# Surrogate-model predictions for materials that may not exist (not calculations)

Calculations on Be and Ti on each other's sites in Be3Ti6O11 (space group P-3m1) (charge: 0) with ML-r2SCAN meta-GGA yield a formation energy of a close antisite pair of 1.76 eV.

Calculations on Pb and Ag on each other's sites in Li2AgPbF8 (space group Cmmm) (charge: 0) with ML-r2SCAN meta-GGA yield a formation energy of a close antisite pair of 0.75 eV.

With ML-r2SCAN meta-GGA, we obtain for paired Bi-on-V and V-on-Bi antisites in Bi1 O4 V1 (space group C2) (charge: 0) a formation energy of a close antisite pair of 2.47 eV.

Calculations on paired Sn-on-Si and Si-on-Sn antisites in ordered ZrSn0.5Si0.5 (space group Amm2) (charge: 0) with ML-r2SCAN meta-GGA yield a formation energy of a close antisite pair of 0.26 eV.